Estimated by a model fitted to DFT

At the surrogate HSE06 level, Hf on Al's site next to W on Al's site in θ-Al2O3 (space group C2/m) (remark: shallow levels aren't counted) shows a +3/+2 level relative to the VBM of 2.24 eV.
According to ML-HSE06, the complex formed by vanadium replacing Si and Te replacing Si in 4H-SiC (space group No. 186) (remark: shallow levels aren't counted) has a transition level ε(0/-1) measured from the VBM of 2.73 eV.